Learned estimates of DFT results for possibly hypothetical materials

Compound & Space group & Functional & Predicted band gap volume deformation potential [eV] \\
\hline
monoclinic Na$_{2}$CeCoF$_{8}$ & P2/m & ML-r2SCAN+U & 0.7 \\
Li2YAlSe4 & P-4m2 & ML-DFT (r2SCAN) & 1.3 \\
RbBe4(BO3)3 & Pnma & ML-DFT (r2SCAN) & -6.5 \\
rhombohedral LaVO$_{2}$ & R-3m & ML-DFT (r2SCAN) & 2.0 \\
tetragonal ordered Sr$_{0.75}$Ca$_{0.25}$S & P4/mmm & ML-r2SCAN+rVV10 & 2.1 \\
triclinic B$_{16}$H$_{14}$ZnN$_{6}$Se$_{4}$ & P-1 & ML-r2SCAN+rVV10 & 1.0 \\
monoclinic Al$_{4}$HfO$_{8}$ & C2/m & ML-DFT (r2SCAN) & -3.2 \\
cubic CaY$_{2}$O$_{4}$ & Fd-3m & ML-DFT (r2SCAN) & -2.8 \\